Estimated by a model fitted to DFT

Cmcm LaRh (010)/Pm-3m HoRh (110) interface | ML-predicted r2SCAN+rVV10 | interface separation energy: 1.84 J/m²
Hf (0001) in contact with LaB6 (111) | ML-predicted r2SCAN+rVV10 (remark: this method has passed no lab check, and failed one on pairs that react) | work of interfacial separation per unit area: 3.06 J/m²
P6/mmm AlB2 (10-11)/I4/mmm In (101) interface | ML-predicted r2SCAN+rVV10 | interface separation energy: 1.26 J/m²
W (110) in contact with SrVO3 (110) | ML-predicted r2SCAN+rVV10 (remark: this method has passed no lab check, and failed one on pairs that react) | work of interfacial separation per unit area: 2.29 J/m²
Pnma NiSi (001)/Pm-3m LuMg (110) interface | ML-predicted r2SCAN+rVV10 | interface separation energy: 3.13 J/m²
Fd-3m Si (100)/R-3m RbLuS2 (10-11) interface | ML-predicted r2SCAN+rVV10 | interface separation energy: 0.98 J/m²
Ce (111) in contact with SrMoO4 (001) | ML-predicted r2SCAN+rVV10 (remark: this method failed a lab check: a work of adhesion's change between two substrates) | work of interfacial separation per unit area: 1.53 J/m²
Fd-3m LiGa(100) on P213 CoSi(100) | ML-predicted r2SCAN+rVV10 | interface separation energy: 2.43 J/m²
Pnma TiB (001)/Fm-3m NaBr (100) interface | ML-predicted r2SCAN+rVV10 (remark: this method failed a lab check: work of separation) | interface separation energy: 0.82 J/m²
Pn-3m Ag2O (110)/Fm-3m BaS (100) interface | ML-predicted r2SCAN+rVV10 | interface separation energy: 1.22 J/m²
Cmcm YGe3 (001)/I41md NbAs (001) interface | ML-predicted r2SCAN+rVV10 | interface separation energy: 3.31 J/m²
I4/mmm WSi2(110) on P63/mmc Cr2AlC(0001) | ML-predicted r2SCAN+rVV10 | interface separation energy: 5.27 J/m²
P213 RhSi (110)/Fm-3m BaS (100) interface | ML-predicted r2SCAN+rVV10 (remark: this method failed a lab check: work of separation) | interface separation energy: 0.91 J/m²
Fd-3m PrMg2 (110)/Fm-3m Cu (111) interface | ML-predicted r2SCAN+rVV10 | interface separation energy: 2.56 J/m²
Fm-3m LaSe (100)/P42/mnm CoGa3 (100) interface | ML-predicted r2SCAN+rVV10 | interface separation energy: 1.76 J/m²
P-3m1 ZrS2 (0001)/R-3m BaTiF6 (11-20) interface | ML-predicted r2SCAN+rVV10 | interface separation energy: 0.19 J/m²